monoclinic Ba2ThHg2Sb4 (C2/m)
functional: ML-r2SCAN shifted to the HSE06 gap + SOC
birefringence Δn at long wavelengths: 0.5

loellingite FeAs2
functional: ML-r2SCAN shifted to the HSE06 gap
birefringence Δn at long wavelengths: 0.4